Estimated by a model fitted to DFT

HfZrO4 (space group Pc), Fe on Zr's site next to interstitial O, an ordered alloy by ML-estimated HSE06 (remark: shallow levels aren't counted) => charge-state transition level (5−/6−) under the CBM 0.13 eV